Surrogate-model predictions for possibly hypothetical materials (not calculations).

Ba₂PH (space group R3̄m, rhombohedral) | ML-r2SCAN+rVV10 | average phonon frequency ⟨ω⟩: 222 cm-1